At the ML-r²SCAN+U level, Mg2FeCrO6 in P1 shows a gap slope with pressure of -5 meV/GPa.
According to ML-r²SCAN+rVV10, Mo3H22Au3C12S12N9 in I-4 has a gap slope with pressure of -70 meV/GPa.
According to ML-DFT-r2SCAN, Sr2CuP2S8 in C2/m, #12 has a gap slope with pressure of -17 meV/GPa.
At the ML-DFT-r2SCAN level, VHfAlO6 in Cm, #8 shows a gap slope with pressure of 2 meV/GPa.
At the ML-DFT-r2SCAN level, IrSn15Ti4O39F in P1, #1 shows a gap slope with pressure of 20 meV/GPa.
At the ML-DFT-r2SCAN level, Al2Zn2O5 in P-4m2, #115 shows a gap slope with pressure of 20 meV/GPa.
According to ML-DFT-r2SCAN, Sc2Y4C3S3 in C2/c, #15 has a gap slope with pressure of -23 meV/GPa.
According to ML-r²SCAN+rVV10, CaSrBa2Se4 in P2/m, #10 has a gap slope with pressure of -48 meV/GPa.